Estimates, from a fitted model

# ML-estimated fundamental gap [eV]; ML-estimated room-temperature thermal conductivity [W/m·K]; ML-estimated formation enthalpy per atom [eV per atom]; ML-estimated shear modulus [GPa]; ML-estimated bulk modulus [GPa]
Ge0.32Sn0.68O2 = 3.88 37.2 -1.97 108 217
EuTiH$_{5}$PO$_{7}$ (space group No. 2) = 2.31 1.74 -2.11 29.3 55
K$_{2}$Mn$_{3}$S$_{4}$ = 2.50 2.19 -1.24 15.4 29.5
YbAs$_{0.75}$P$_{1.25}$H$_{4}$NO$_{7}$ (space group No. 14) = 3.67 2.41 -1.90 29.0 52
Na0.2Rb0.8SmSe2 (sodium rubidium samarium selenide) = 2.80 1.53 -1.96 22.1 36.6
Ga$_{0.95}$Cd$_{0.05}$Sb$_{0.93}$S$_{0.07}$ = 0.71 6.0 -0.23 30.3 58
ZrAg$_{2}$Se$_{3}$ = 0.93 0.423 -0.80 17.5 48.0
Rb$_{2}$VAgS$_{3.97}$O$_{0.03}$ = 1.79 0.75 -1.02 8.5 19.6
Al$_{6}$Se$_{7}$ = 2.45 5.4 -0.95 18.4 31.6
Sb$_{2}$Te$_{2.98}$O$_{0.02}$ = 0.26 1.26 -0.13 17.9 35.7
K$_{3}$Al$_{3}$Sn$_{7}$Se$_{20}$ = 2.00 0.65 -0.76 11.7 21.2
W2OCl2 (space group Cmcm) = 2.02 4.36 -1.08 21.0 41.9
BSb$_{0.9}$As$_{0.1}$ = 1.42 123 0.11 89 113
CdNaP = 1.07 2.43 -0.45 25.8 46.3
ZnIn$_{2}$Te$_{0.72}$Se$_{3.28}$ = 1.71 1.89 -0.67 19.1 37.1
Ba$_{2}$PrNbN$_{4}$ = 2.16 2.02 -1.29 36.5 82
Pb$_{0.93}$Ge$_{0.07}$Se = 0.23 1.33 -0.48 25.8 51
Li$_{2}$Al$_{2}$GeSe$_{6}$ = 2.82 2.01 -0.98 17.5 31.2
Zr$_{0.82}$Ta$_{1.18}$N$_{3.03}$O$_{0.12}$ = 1.69 4.67 -1.43 120 264
CuMn0.75Re0.25O3 = 1.04 2.46 -1.45 45.0 109
Li$_{2}$Sn$_{0.75}$Ge$_{0.25}$TeS$_{6}$ = 2.10 1.21 -0.64 15.5 27.0
NdRbTe3Zn = 1.74 0.85 -1.24 12.8 21.2
Cu$_{0.32}$Bi$_{1.4}$In$_{0.6}$Se$_{3}$ = 0.74 0.58 -0.39 17.2 41.3
As$_{5}$S$_{6}$ = 2.48 1.84 -0.17 7.8 10.4
Cs$_{2}$Gd$_{4}$Cu$_{4}$S$_{9}$ = 2.00 0.94 -1.63 29.7 53
Al$_{2}$Te$_{2}$O$_{9}$ = 3.97 13.5 -2.02 110 170
Mg$_{4}$Tl$_{3}$Zn$_{2}$In$_{3}$Te$_{12}$ = 1.46 0.63 -0.61 14.3 25.9
BeFe$_{2}$O$_{4}$ = 2.02 9.9 -2.08 82 194
Ag5GaSe4 = 1.02 0.291 -0.27 14.4 48.6
Ni1.68Mg0.32GeO4 = 3.86 5.6 -1.78 80 188
Be$_{2}$HgSb$_{2}$ = 0.46 6.9 0.02 27.6 60
Ag$_{2}$CdSnTe$_{1.6}$Se$_{2.4}$ = 0.86 0.56 -0.32 12.4 41.0